Output of a DFT surrogate (not first-principles results):

tetragonal Ba$_2$MgAu$_3$Ge$_4$ in P$\bar{4}$m2 by ML-r2SCAN+rVV10 → imaginary part of the interband dielectric function at 5 eV 6.75